{"formula": "Ni in Rh at 750 K", "xc": "ML-r2SCAN", "GB segregation free energy [eV]": -0.21}
{"formula": "I-doped Cu at 400 K", "xc": "ML-r2SCAN", "GB segregation free energy [eV]": -1.32}
{"formula": "F-doped Al at 500 K", "xc": "ML-r2SCAN", "GB segregation free energy [eV]": -0.77}
{"formula": "Pb-doped Ir at 550 K", "xc": "ML-r2SCAN", "GB segregation free energy [eV]": -1.32}
{"formula": "O in Ag at 400 K", "xc": "ML-r2SCAN", "GB segregation free energy [eV]": -0.42}
{"formula": "S in Ru at 550 K", "xc": "ML-r2SCAN", "GB segregation free energy [eV]": -1.68}
{"formula": "Mn-doped Pt at 600 K", "xc": "ML-r2SCAN", "GB segregation free energy [eV]": 0.09}
{"formula": "P in Al at 400 K", "xc": "ML-r2SCAN", "GB segregation free energy [eV]": -0.63}
{"formula": "Sb-doped Mo at 800 K", "xc": "ML-r2SCAN", "GB segregation free energy [eV]": -1.09}
{"formula": "Sc-doped Ni at 800 K", "xc": "ML-r2SCAN", "GB segregation free energy [eV]": -0.91}
{"formula": "Rh in Ni at 700 K", "xc": "ML-r2SCAN", "GB segregation free energy [eV]": -0.25}
{"formula": "Mg-doped Ag at 500 K", "xc": "ML-r2SCAN", "GB segregation free energy [eV]": -0.14}
{"formula": "Mg in Cu at 600 K", "xc": "ML-r2SCAN", "GB segregation free energy [eV]": -0.46}
{"formula": "Br-doped Cu at 700 K", "xc": "ML-r2SCAN", "GB segregation free energy [eV]": -1.12}
{"formula": "Te in Cu at 650 K", "xc": "ML-r2SCAN", "GB segregation free energy [eV]": -0.94}
{"formula": "Tc-doped Ir at 550 K", "xc": "ML-r2SCAN", "GB segregation free energy [eV]": -0.07}